Estimated by a model fitted to DFT

Pm-3m SrMg(111) on Pm-3n Mo3Ge(111) / ML-r2SCAN+rVV10 / work of interfacial separation 2.4 J/m²